| Crystal | Method | Remark | Result |
|---|---|---|---|
| In₀.₁₂₅Al₀.₇₅Ga₀.₁₂₅N/Ga₀.₃₁₂₅Al₀.₆₈₇₅N heterostructure on AlN(0001) | ML-HSE06 + SOC | this method failed a lab check | valence-band edge of In₀.₁₂₅Al₀.₇₅Ga₀.₁₂₅N above that of Al₀.₆₈₇₅Ga₀.₃₁₂₅N 0.2 eV |
| GaSb₀.₉₃₇₅As₀.₀₆₂₅/GaSb₀.₈₁₂₅As₀.₁₈₇₅ heterostructure on AlSb(110) | ML-HSE06 + SOC | this method failed a lab check | valence-band edge of GaAs₀.₀₆₂₅Sb₀.₉₃₇₅ above that of GaAs₀.₁₈₇₅Sb₀.₈₁₂₅ 0.0 eV |